Machine-learning estimates, not calculations

Q: What does ML-estimated r²SCAN+rVV10 give for Pnnm CrB4(001) covered by P-3m1 HfTe2(0001)?
A: The work of interfacial separation is 0.95 J/m2.